Surrogate-model predictions

Task: estimate the ML-estimated HSE06 result for a substitutional In impurity at the C site next to a substitutional Al impurity at the Si site in 3C-SiC in F-43m.
Answer: E_b (energy cost of separating the pair) for Al_Si′ + In_C^• ⇌ (Al_Si-In_C)^× 1.1 eV

Q: What does ML-HSE06 give for vanadium at an interstitial site next to Li at an interstitial site in wurtzite GaN?
A: The E_b (energy cost of separating the pair) for Li_i^• + vanadium_i^••• ⇌ (Li_i-vanadium_i)^•••• is -1.06 eV.